Every entry in this file is a machine-learned estimate of what the listed functional would return, not a calculated or measured result. Some random noise has been added.

Estimated neutral complex binding energy for the nearest-neighbour configuration of the Pd-on-Zn substitution and an interstitial Sc atom in zinc-blende ZnTe (ML-predicted HSE06): about 2.38 eV.
We report the ML-predicted HSE06 binding energy (neutral pair relative to its separate neutral parts, positive if bound) for the nearest-neighbour configuration of Se occupying one O site and the Bi-on-O substitution in Y2O3 (Ia-3) as 0.35 eV.
The predicted binding energy (separated minus paired, all defects neutral) for the 1NN complex of P on the S sublattice with an interstitial C atom in MoS2 (P63/mmc), using ML-predicted HSE06, is about 0.8 eV.
Density functional theory with ML-predicted HSE06 puts the complex binding energy (sum of the two neutral formation energies minus that of the neutral pair) for the nearest-neighbour pair of an interstitial C atom and an extra Ta atom between lattice sites in ZrSiO4 (I41/amd) at 5.0 eV.
Our ML-predicted HSE06 estimate of the pair stabilization energy (energy saved by combining two neutral defects into a neutral complex) for a pair of adjacent defects in GeO2 (P42/mnm) comprising the B interstitial and an interstitial N atom is 4.2 eV.
If you need the pair binding energy (neutral charge states, negative if unbound) for the nearest-neighbour pair of the Zn_i defect and Ta on the Zr sublattice in zircon, ZrSiO4, ML-predicted HSE06 gives about -0.3 eV.
Modelling the Hf interstitial directly beside the Ru_i defect in InP (remark: all defects neutral) with ML-predicted HSE06, one finds that the defect-pair binding energy is 2.1 eV.
Result for the Mo_Si substitutional defect paired with a single vanadium atom replacing Si at nearest-neighbour distance in 3C-SiC, ML-predicted HSE06 level, binding energy (neutral pair relative to its separate neutral parts, positive if bound): 1.85 eV.
ML-predicted HSE06 | the 1NN complex of an extra F atom between lattice sites with F occupying one O site in ZnO (P63mc) (remark: all defects neutral) | pair binding energy | 2.3 eV
In the case of the 1NN complex of the Ba-on-Ca substitution with H at an interstitial site in fluorite CaF2, the binding energy (neutral pair relative to its separate neutral parts, positive if bound) from ML-predicted HSE06 is 1.5 eV.
Checked the ML-predicted HSE06 pairing energy (isolated neutral defects minus neutral pair, positive if bound) for the H_C substitutional defect with interstitial Cu as its nearest neighbour in SiC (P63mc) and got 4.1 eV.
